At the ML-r2SCAN+U+rVV10 level, In3O12Tl3V2 [#128] shows a hole effective mass of 4.2 mₑ.
At the ML-r2SCAN meta-GGA level, Ag2BeGeO4 [I-4] shows a hole effective mass of 3.4 mₑ.
At the ML-r2SCAN meta-GGA level, BeO4RaSi [#8] shows a hole effective mass of 2.59 mₑ.
According to ML-r2SCAN meta-GGA, CsRb5Te3 [#62] has a hole effective mass of 4.4 mₑ.
According to ML-r2SCAN meta-GGA, Ba2O11V3Y [#14] has a hole effective mass of 11.1 mₑ.
According to ML-r2SCAN+rVV10, BaKSb [#194] has a hole effective mass of 0.40 mₑ.
According to ML-r2SCAN meta-GGA, CsNaCrO4 [P3m1] has a hole effective mass of 6.2 mₑ.
According to ML-r2SCAN+U, CoCs4O4 [#121] has a hole effective mass of 15.7 mₑ.
According to ML-r2SCAN+rVV10, Tm2MgS4 [Fd-3m] has a hole effective mass of 1.09 mₑ.
At the ML-r2SCAN+U level, Mn2O6WZr [#2] shows a hole effective mass of 5.7 mₑ.
According to ML-HSE06 with spin-orbit coupling where it matters, averaged at 300 K, C9Mg2Mn3O6 [#11] has a direction-averaged hole mass from HSE06 of 3.5 mₑ.
According to ML-r2SCAN meta-GGA, MnNaS6Se [#2] has a hole effective mass of 3.17 mₑ.
According to ML-r2SCAN+rVV10, O5Sb2Se [#39] has a hole effective mass of 1.97 mₑ.
At the ML-r2SCAN meta-GGA level, ZnGa2GeN4 [I-42m] shows a hole effective mass of 0.98 mₑ.
According to ML-r2SCAN meta-GGA, Na3NpSc2Se6 [#12] has a hole effective mass of 5.2 mₑ.
At the ML-r2SCAN meta-GGA level, Be2HP [#6] shows a hole effective mass of 0.50 mₑ.
At the ML-r2SCAN meta-GGA level, Mo4Na5NdO16 [#88] shows a hole effective mass of 13.8 mₑ.
According to ML-r2SCAN+U, Co3F21MoSr6 [#166] has a hole effective mass of 31.5 mₑ.
At the ML-r2SCAN meta-GGA level, Al2(HCrO3)3·4H2O [#4] shows a hole effective mass of 21.2 mₑ.
At the ML-r2SCAN meta-GGA level, As2HgRb4 [#166] shows a hole effective mass of 3.11 mₑ.
According to ML-r2SCAN meta-GGA, F6H6NaO2Ru [#5] has a hole effective mass of 31.0 mₑ.
At the ML-r2SCAN meta-GGA level, Ca3Cu3O8RaSr [#9] shows a hole effective mass of 0.72 mₑ.
According to ML-r2SCAN+rVV10, Cl6Na2Nb [#128] has a hole effective mass of 9.3 mₑ.
According to ML-r2SCAN meta-GGA, rubidium monofluorophosphate [#62] has a hole effective mass of 6.9 mₑ.